Task: estimate the ML-r2SCAN+U on a learned potential's paths result for oxygen diffusion via vacancies in trigonal Pb$_{2}$Rb$_{2}$Si$_{2}$O$_{7}$ (space group #164) (ion charge: -2, path: the easiest).
Answer: migration barrier E$_{m}$ 0.71 eV

Q: What does ML-r2SCAN+U on a learned potential's paths give for oxygen diffusion via vacancies in rhombohedral NiSr$_{4}$O$_{5}$ (space group #166) (ion charge: -2, path: the easiest)?
A: The migration barrier E$_{m}$ is 1.14 eV.

Task: estimate the ML-r2SCAN+U on a learned potential's paths result for strontium diffusion via vacancies in triclinic W$_{2}$Mn$_{2}$BiSr$_{3}$O$_{12}$ (space group #1) (ion charge: 2, path: the easiest).
Answer: migration barrier E$_{m}$ 2.61 eV

Q: What does ML-r2SCAN on a learned potential's paths give for carbon diffusion via vacancies in hexagonal IrC (space group #187) (path: the easiest)?
A: The migration barrier E$_{m}$ is 2.42 eV.

Q: What does ML-HSE06 on a learned potential's paths give for boron diffusion via vacancies in monoclinic strontium metaborate (SrB$_{2}$O$_{4}$) (space group #14) (ion charge: 2, path: the easiest)?
A: The migration barrier E$_{m}$ is 2.10 eV.

Task: estimate the ML-HSE06 on a learned potential's paths result for bismuth diffusion via vacancies in triclinic W$_{2}$Bi$_{2}$O$_{9}$ (space group #2) (ion charge: 3, path: the easiest).
Answer: migration barrier E$_{m}$ 2.03 eV

Task: estimate the ML-HSE06 on a learned potential's paths result for cadmium diffusion via vacancies in tetragonal CuCdO$_{2}$ (space group #81) (ion charge: 2, path: the easiest).
Answer: migration barrier E$_{m}$ 0.72 eV

Task: estimate the ML-HSE06 on a learned potential's paths result for Sm migration by the vacancy mechanism in SmNbO4 (space group P2/c) (charge: 3, path: the easiest).
Answer: migration barrier E$_{m}$ 2.64 eV

Q: What does ML-r2SCAN on a learned potential's paths give for N migration by the vacancy mechanism in Ti7MoN8 (space group Fm-3m) (path: the easiest)?
A: The migration barrier E$_{m}$ is 3.37 eV.

Q: What does ML-HSE06 on a learned potential's paths give for oxygen diffusion via vacancies in monoclinic SnTi$_{6}$GeO$_{16}$ (space group #14) (ion charge: -2, path: the easiest)?
A: The migration barrier E$_{m}$ is 1.23 eV.

Task: estimate the ML-HSE06 on a learned potential's paths result for silver diffusion via vacancies in tetragonal silver aluminum diselenide (AgAlSe$_{2}$) (space group #122) (ion charge: 1, path: the easiest).
Answer: migration barrier E$_{m}$ 0.42 eV

Q: What does ML-r2SCAN+rVV10 on a learned potential's paths give for interstitial chlorine (Cl$_\text{i}$) diffusion in monoclinic ThKSe$_{2}$Cl (space group #4) (ion charge: -1, path: the easiest)?
A: The migration barrier E$_{m}$ is 0.44 eV.

Task: estimate the ML-r2SCAN+rVV10 on a learned potential's paths result for beryllium diffusion via vacancies in cubic Be$_{4}$Te$_{3}$Se (space group #215) (ion charge: 2, path: the easiest).
Answer: migration barrier E$_{m}$ 1.47 eV

Q: What does ML-r2SCAN+rVV10 on a learned potential's paths give for interstitial antimony (Sb$_\text{i}$) diffusion in tetragonal ZrSb$_{4}$O$_{8}$ (space group #117) (ion charge: 2, path: the easiest)?
A: The migration barrier E$_{m}$ is 0.72 eV.

Q: What does ML-r2SCAN on a learned potential's paths give for barium diffusion via vacancies in orthorhombic Ga$_{2}$MnBa (space group #63) (path: the easiest)?
A: The migration barrier E$_{m}$ is 0.81 eV.

Task: estimate the ML-HSE06 on a learned potential's paths result for potassium diffusion via vacancies in monoclinic potassium molybdate(VI) (K$_{2}$MoO$_{4}$) (space group #12) (ion charge: 1, path: the easiest).
Answer: migration barrier E$_{m}$ 0.50 eV